Machine-learning estimates, not calculations

ML-predicted HSE06 predicts that interstitial Si atoms with charge 0 in BAs (zinc-blende) has a long-range migration barrier of 1.24 eV. ML-HSE06 gives K interstitial with charge +1 in SnO (tetragonal) a rate-limiting migration barrier of 0.54 eV. ML-HSE06 predicts that Ga in interstitial configuration in the +1 charge state in AlAs (zinc-blende) has an activation energy for migration of 1.18 eV. ML-estimated r2SCAN predicts that Co(i) carrying total charge +3 in Sc2O3 in Ia-3 (bixbyite) has a migration barrier of 2.06 eV. surrogate r2SCAN gives the interstitial Co atom in the +3 charge state in C in Fd-3m (diamond-cubic) a hopping barrier for long-range diffusion of 1.83 eV. ML-estimated r2SCAN predicts that Ge(Sn) diffusing via V(Sn) in the -4 charge state in rutile SnO2 has an activation energy for migration of 2.28 eV. estimated HSE06 gives the interstitial Ni atom in the +1 charge state in rutile TiO2 a migration barrier of 0.43 eV. estimated r2SCAN gives Ag_Si with a neighbouring V_Si in C54 TiSi2 an activation energy for migration of 1.34 eV. ML-estimated r2SCAN predicts that O-site Cl with an adjacent O vacancy in charge state +1 in La2O3 in P-3m1 (hexagonal) has a rate-limiting migration barrier of 2.7 eV. ML-r2SCAN gives the +3 state of the interstitial Al atom in ZrO2 in P21/c (monoclinic) a rate-limiting migration barrier of 2.25 eV. estimated r2SCAN predicts that migration of interstitial Cu in BN in P63/mmc (hexagonal, charge -1) has a migration enthalpy of 0.14 eV. surrogate HSE06 predicts that Sn in interstitial configuration carrying total charge 0 in ZnSe in F-43m (zinc-blende) has a rate-limiting migration barrier of 0.69 eV. estimated r2SCAN gives W_Y with a neighbouring V_Y with charge -2 in bixbyite Y2O3 a migration barrier of 3.15 eV. ML-r2SCAN gives the W interstitial in charge state +6 in Al2O3 in R-3c (corundum) a kinetic barrier to long-range diffusion of 5.01 eV. surrogate r2SCAN predicts that Ge interstitial, q = +2 in fluorite CaF2 has a migration barrier of 1.74 eV. ML-estimated r2SCAN predicts that the +1 state of Cr(i) in garnet Y3Al5O12 has a long-range migration barrier of 0.62 eV.